Surrogate-model predictions

surrogate HSE06 run on 2H-WSe2 (space group P63/mmc), Mo_W-Ta_W complex finished: energy gain upon Mo_W(0) + Ta_W(-1) → Mo_W–Ta_W(-1) = -0.16 eV
surrogate HSE06 run on α-Al2O3, Ba on Al's site next to interstitial H (remark: shallow levels aren't counted) finished: ε(+2/+1) referenced to the valence band edge = 0.87 eV
ML-predicted HSE06 run on sinoite (Si2N2O), nitrogen substituting for oxygen paired with an Y_Si substitution finished: energy gain upon N_O(0) + Y_Si(+1) → N_O–Y_Si(+1) = 1.55 eV
estimated r2SCAN run on bixbyite Sc2O3, vacancy-assisted C on O sites (with V_O) [-2] finished: migration barrier = 2.94 eV
ML-estimated r2SCAN run on BAs (space group F-43m), Cu migration by the interstitial mechanism, zinc-blende, charge +2 finished: long-range migration barrier = 1.33 eV
surrogate HSE06 run on diamond cubic Si (space group Fd-3m), nearest-neighbor pair of a Fe atom at an interstitial site and substitutional Ru on the Si sublattice finished: energy released by the reaction Ru_Si(0) + Fe_i(0) → Ru_Si–Fe_i(0) = 0.83 eV
ML-r2SCAN run on GaAs (space group F-43m), -2 state of substitutional Nb on the Ga sublattice diffusing with a Ga vacancy, zinc-blende finished: migration barrier = 2.04 eV
ML-estimated HSE06 run on zinc-blende SiC, one Ga atom in place of a host C atom next to Cr substituting for C finished: binding energy of the complex formed via Cr_C(+2) + Ga_C(+1) → Cr_C–Ga_C(+3) = 0.09 eV
surrogate HSE06 run on CaF2 (space group Fm-3m), Na on Ca's site next to interstitial K (remark: shallow levels aren't counted) finished: thermodynamic charge transition level (+1/0) from the valence band = 0.78 eV
ML-estimated HSE06 run on molybdenite (MoS2) (space group P63/mmc), Na_Mo substitutional defect and a single C atom replacing S on neighbouring sites finished: binding energy (positive if they attract) (between neutral defects) = 1.91 eV
ML-predicted HSE06 run on Hf0.5Zr0.5O2 in hafnia's polar orthorhombic form, with Hf and Zr in alternate (001) planes, C substituting for Hf immediately neighbouring a single Be atom replacing Hf (remark: shallow levels aren't counted) finished: depth of the +2/+1 level below the CBM = 4.79 eV
surrogate HSE06 run on monoclinic HfO2 (space group P21/c), one Al atom in place of a host Hf atom immediately neighbouring the V_Hf defect (remark: shallow levels aren't counted) finished: depth of the -3/-5 level below the CBM = 3.23 eV